ML-DFT (r2SCAN) predicts that KPH2S2 (space group C2/c) has a hole effective mass along c of 2.14 m_e.

ML-r²SCAN+U predicts that Ba2In2O5 (space group P4/mmm) has a hole effective mass along c of 1.58 m_e.

ML-DFT (r2SCAN) predicts that Al<sub>2</sub>HgS<sub>2</sub> (space group R-3m) has a hole effective mass along c of 0.64 m_e.

ML-r²SCAN+U+rVV10 predicts that KSbMnCl6 (space group P312) has a hole effective mass along c of 15.4 m_e.